Formula & Symmetry & Case & Method & Result \\
\hline
Au$_{4}$Pt$_{2}$VZr & P4mm & - & ML-r2SCAN & size of the spin polarisation at Fermi level 0.2 % \\
Ca$_{7}$MgO$_{32}$Zr$_{12}$ & Cm & - & ML-r2SCAN & gap slope with pressure 5 meV/GPa \\
Cs$_{2}$S$_{3}$Zn$_{2}$ & C2/m & - & ML-HSE06 & net magnetic moment 0.000 μB per atom \\
Ca$_{7}$MgP$_{8}$S$_{24}$ & P4/nmm & 300 K & ML-r2SCAN & lattice thermal conductivity (c) 1.15 W/(m K) \\
Al$_{2}$Ca$_{4}$Ge & R$\bar{3}$m & - & ML-r2SCAN & interband ε2 (1.25 eV) 25.4 \\
rhombohedral Bi$_{4}$Se$_{3}$ (0001) grown on tetragonal Rb$_{2}$HgO$_{2}$ (001), lattice match 2 & - & - & ML-r2SCAN+rVV10 & interface dipole 1.74 eV \\
Bi$_{2}$O$_{21}$Se$_{6}$ & P$\bar{1}$ & - & ML-r2SCAN+rVV10 & elastic constant (C33) 55 GPa \\
Co$_{3}$GaHf$_{2}$ & P$\bar{3}$m1 & - & ML-r2SCAN & unscreened plasma energy of free electrons 2.72 eV \\